Machine-learning estimates, not calculations

Formula	Theory	Remark	Work of separation [J/m²]
orthorhombic ZnSb(100) on top of tetragonal AlGaAs2(001) [zincblende (100)]	surrogate r2SCAN+rVV10	-	0.79
orthorhombic Pd3Te2(110) on top of cubic ScPt3(100)	surrogate r2SCAN+rVV10	-	2.89
hexagonal Ti2AlC(0001) on top of face-centered cubic Rh(111)	surrogate r2SCAN+rVV10	-	6.02
cubic YZn(110) on top of cubic TiN(100)	surrogate r2SCAN+rVV10	-	2.03
P63/mcm Ti5Si3(10-10) on P63/mmc Ru(10-10)	surrogate r2SCAN+rVV10	-	5.95
cubic TaC(100) on top of orthorhombic TiGe2(111)	surrogate r2SCAN+rVV10	-	1.37
3C-Ag(111) on top of mullite-type Bi2Al4O9(010)	surrogate r2SCAN+rVV10	this method failed a lab check: work of separation	0.34
monoclinic Nb2Se(001) on top of hexagonal LaCu2(10-11)	surrogate r2SCAN+rVV10	-	1.57
I4/mcm Mo5Ge3(100) on P42/mnm SnO2(100)	surrogate r2SCAN+rVV10	this method failed a lab check: work of separation	1.83
rutile-type MgF2(110) covered by Sn(100)	surrogate r2SCAN+rVV10	this method failed a lab check: a work of adhesion's change between two substrates	0.34
D0a Cu3Al(100) on top of cubic PtSn2(111)	surrogate r2SCAN+rVV10	-	1.72
cubic HfO2(110) on top of rhombohedral NaNO3(10-11)	surrogate r2SCAN+rVV10	-	0.87
cubic FeNi3(110) on top of cubic SrMg(100)	surrogate r2SCAN+rVV10	-	2.72
P-31m PbSb2O6(10-12) on R-3m CaCN2(01-12)	surrogate r2SCAN+rVV10	-	1.05
hexagonal Be(10-11) on top of hexagonal Sr(0001)	surrogate r2SCAN+rVV10	-	1.79
face-centered cubic Au(111) on top of orthorhombic Ca2SiO4(010)	surrogate r2SCAN+rVV10	this method failed a lab check: work of separation	0.7